Neural-network predictions for possibly hypothetical materials (not first-principles results):

TaHfV₂Ni₂ [Amm2, #38]; ML-DFT-r2SCAN; Debye velocity: 2.9 km/s